Surrogate-model predictions

Task: estimate the ML-estimated r2SCAN+rVV10 result for R-3m PtTe(0001) on P-31m SrSb2O6(11-20) (remark: this method failed a lab check: work of separation).
Answer: work of separation 0.4 J/m²

Q: What does ML-estimated r2SCAN+rVV10 give for the rock salt-type calcium oxide (110)/lanthanum (111) interface (remark: this method failed a lab check: a work of adhesion's change between two substrates)?
A: The work of separation is 1.68 J/m².